Ccce AuSn4(001) on Fm-3m Fe3Si(110) by ML-r2SCAN+rVV10 (remark: this method failed a lab check) -> separation work 2.16 J m⁻²
λ-LaBO3(011)/trigonal zirconium disulfide (0001) junction by ML-r2SCAN+rVV10 (remark: this method failed a lab check) -> separation work 0.35 J m⁻²
rhombohedral RbErS2(10-14)/cubic SiGe(110) junction by ML-r2SCAN+rVV10 (remark: this method failed a lab check) -> separation work 0.68 J m⁻²
cubic strontium titanate (100)/hexagonal gallium nitride (11-20) junction by ML-r2SCAN+rVV10 (remark: this method failed a lab check) -> separation work 2.46 J m⁻²
cubic zinc sulfide (110)/hexagonal neodymium oxide (0001) junction by ML-r2SCAN+rVV10 (remark: this method failed a lab check) -> separation work 0.98 J m⁻²
cubic V3Sb(100)/cubic Cu3VS4(100) junction by ML-r2SCAN+rVV10 (remark: this method failed a lab check) -> separation work 2.24 J m⁻²
tetragonal Zr3Te(100)/monoclinic AlGa3N4(010) [wurtzite (11-20)] junction by ML-r2SCAN+rVV10 (remark: this method failed a lab check) -> separation work 2.67 J m⁻²
rhombohedral KPrS2(10-14)/orthorhombic AlInN2(010) [wurtzite (10-10)] junction by ML-r2SCAN+rVV10 (remark: this method failed a lab check) -> separation work 1.04 J m⁻²
orthorhombic silicon disulfide (010)/monoclinic gallium oxide (100) junction by ML-r2SCAN+rVV10 (remark: this method failed a lab check) -> separation work 0.27 J m⁻²
hexagonal YGa2(11-20)/tetragonal CdZnTe2(100) [zincblende (110)] junction by ML-r2SCAN+rVV10 (remark: this method failed a lab check) -> separation work 1.12 J m⁻²
tetragonal titanium diantimonide (110)/Na2F5(011) [Pnma] junction by ML-r2SCAN+rVV10 (remark: this method failed a lab check) -> separation work 3.47 J m⁻²
P63/mmc Ti3SiC2(0001) on P2/c ScNbO4(110), fit 2 by ML-r2SCAN+rVV10 (remark: this method failed a lab check) -> separation work 2.84 J m⁻²
F-43m CdSe(110) on Fm-3m ZrC(100) by ML-r2SCAN+rVV10 (remark: this method failed a lab check) -> separation work 0.77 J m⁻²
tetragonal Nb4O5(100)/monoclinic Pt5Se4(001) junction by ML-r2SCAN+rVV10 (remark: this method failed a lab check) -> separation work 2.43 J m⁻²
hexagonal lithium peroxide (10-10)/hexagonal niobium nitride (10-10) junction by ML-r2SCAN+rVV10 (remark: this method failed a lab check) -> separation work 0.85 J m⁻²
orthorhombic disilicon dinitride oxide (110)/orthorhombic chromium monoboride (010) junction by ML-r2SCAN+rVV10 (remark: this method failed a lab check) -> separation work 3.13 J m⁻²
Im-3m Na(110) on Fd-3m ZnAl2S4(110) by ML-r2SCAN+rVV10 (remark: this method failed a lab check) -> separation work 0.98 J m⁻²
Fm-3m SrS(100) on Pnma CaH2(100) by ML-r2SCAN+rVV10 (remark: this method failed a lab check) -> separation work 0.60 J m⁻²
Cmcm Sr2Ta2O7(010) on Amm2 KNbO3(010), fit 2 by ML-r2SCAN+rVV10 (remark: this method failed a lab check) -> separation work 0.79 J m⁻²
cubic TiRu(100)/tetragonal potassium tetrafluoroaluminate (001) junction by ML-r2SCAN+rVV10 (remark: this method failed a lab check) -> separation work 0.20 J m⁻²
rock-salt magnesium oxide (100)/triclinic HZO(001) [baddeleyite (001)] junction by ML-r2SCAN+rVV10 (remark: this method failed a lab check) -> separation work 1.60 J m⁻²
MoSi2-type TaNi2(001)/tetragonal cadmium silicon arsenide (101) junction by ML-r2SCAN+rVV10 (remark: this method failed a lab check) -> separation work 2.34 J m⁻²
cubic zirconium nitride (100)/tetragonal barium trisulfide (100) junction by ML-r2SCAN+rVV10 (remark: this method failed a lab check) -> separation work 1.70 J m⁻²
Ruddlesden-Popper Ca3Ti2O7(100)/monoclinic yttrium orthosilicate (11-1) junction by ML-r2SCAN+rVV10 (remark: this method failed a lab check) -> separation work 1.36 J m⁻²
cubic indium antimonide (110)/trigonal tellurium(10-10) junction by ML-r2SCAN+rVV10 (remark: this method failed a lab check) -> separation work 0.41 J m⁻²
α-Ta(110)/cubic zinc sulfide (100) junction, fit 2 by ML-r2SCAN+rVV10 (remark: this method failed a lab check) -> separation work 2.94 J m⁻²
rhombohedral Ba3W2O9(11-23)/rhombohedral magnesium titanate (0001) junction by ML-r2SCAN+rVV10 (remark: this method failed a lab check) -> separation work 1.03 J m⁻²
orthorhombic YGe(010)/monoclinic tantalum ditelluride (20-1) junction by ML-r2SCAN+rVV10 (remark: this method failed a lab check) -> separation work 1.30 J m⁻²
Fm-3m Rh(111) on Im-3m Na(111) by ML-r2SCAN+rVV10 (remark: this method failed a lab check) -> separation work 1.82 J m⁻²
C15 MgCu2(110)/hexagonal LaCu2(0001) junction by ML-r2SCAN+rVV10 (remark: this method failed a lab check) -> separation work 2.91 J m⁻²
orthorhombic Pd2B(110)/tetragonal MnPd(110) junction by ML-r2SCAN+rVV10 (remark: this method failed a lab check) -> separation work 2.88 J m⁻²
L12 NbRh3(100)/rhombohedral indium fluoride (10-14) junction by ML-r2SCAN+rVV10 (remark: this method failed a lab check) -> separation work 2.27 J m⁻²